# A fitted model's guesses (not simulated directly)

Calculations on the Ca-Sc-Ti-Ga compound CaScTiGa in P3̄m1, #164 with ML-r²SCAN yield a highest plasma frequency of 1.99 eV.